crystal & symmetry & system & functional & remark & result \\
\hline
Lu$_{2}$Si$_{2}$O$_{7}$ & #92 & V$_{\mathrm{Lu}}$ migration, ion charge: 3, path: the easiest & ML-HSE06 on a learned potential's paths & - & barrier height for migration 2.31 eV \\
amorphous Sn59Pb23Zr18 oxynitride with 38% N & - & - & ML-r²SCAN+rVV10 & a learned potential made the glass & per-atom formation energy -1.53 eV/atom \\
SrSi$_{2}$B$_{2}$O$_{8}$ & #2 & - & ML-r2SCAN & - & high-frequency dielectric constant ε$_{∞}$ 2.89 \\
Li-Tm-Pd compound Li2TmPd2 & I4/mmm, no. 139 & (001) surface & ML-r2SCAN & - & surface energy per unit area 0.54 J/m^2 \\
a-Ge-Te-S-Se (30 at.% Te, 26 at.% S and 10 at.% Se, balance Ge) & - & - & ML-r2SCAN & a learned potential made the glass & static dielectric constant ε$_{0}$ 13.9 \\
Ga$_{3}$PTe$_{3}$ & #7 & - & ML-r2SCAN & - & G-modulus 27.1 GPa \\
LiBiBr$_{4}$ & #139 & - & ML-r²SCAN+rVV10 & - & average lattice thermal conductivity κ$_{L}$ at 300 K without isotope scattering (Boltzmann transport equation, r2SCAN) 0.90 W/(m K) \\
Ca$_{3}$GaN$_{3}$ & #176 & - & ML-r²SCAN+rVV10 & - & bulk modulus B 91 GPa \\